These calculated values have been blurred a little, so none is exact.

If you need the metastable (+2/+1) double donor level above the valence band for the (H_i–C_O) defect complex in monoclinic zirconium oxide, approximate HSE06 gives 2.91 eV.
For the (Ti_Zr–F_O) defect complex in m-zirconium oxide, we find the approximate PBE0 pairing energy ((F_O–Ti_Zr)^0 formed from F_O^+1 + Ti_Zr^-1, isolated defects minus complex) to be 0.7 eV.
Modelling Te_As or Te_P at the In0.5Ga0.5P/GaAs(001) interface (1.56×10¹⁴ cm⁻²) with approximate HSE06, one finds that the impurity segregation energy (interface minus bulk GaAs) is about 0.05 eV.
The approximate HSE06 value of the pairing energy (neutral pair from neutral constituents, isolated defects minus complex) for the (Si_Hf–Sc_Hf) defect complex in o-hafnium dioxide (Pca2_1) is 0.83 eV.
At the approximate r2SCAN level, the pairing energy ((H_i–O_i)^+2 formed from H_i^+1 + O_i^+1, isolated defects minus complex) for the (O_i–H_i) defect complex in monoclinic gallia is -0.32 eV.
System: the Si0.5Ge0.5/Si(001) interface (remark: the alloy is an ordered stand-in); functional: approximate HSE06; CBM of Si0.5Ge0.5 relative to Si: -0.04 eV.
If you need the binding energy between a solute atom and a vacancy (positive if favourable) for diffusion of the Re_Ir-V_Ir complex in Ir (iridium) (Fm-3m, fcc), approximate r2SCAN gives about -0.05 eV.
For the (V_Ga–Mg_Ga) defect complex in wurtzite gallium(III) nitride (P6_3mc) (remark: the host may rearrange around Mg_Ga–v_Ga(0); Mg_Ga–v_Ga can rearrange into a lower defect), the approximate HSE06 pairing energy (neutral pair from neutral constituents, isolated defects minus complex) is 1.5 eV.
